Machine-learning estimates, not calculations

| Compound | System | Method | E_bind (Mn_Ga (q = +1) + P_N (q = 0) → (Mn_Ga-P_N) (q = +1), positive if bound) [eV] |
|---|---|---|---|
| Ga1 N1 | (P_N–Mn_Ga) defect complex | ML-HSE | 0.81 |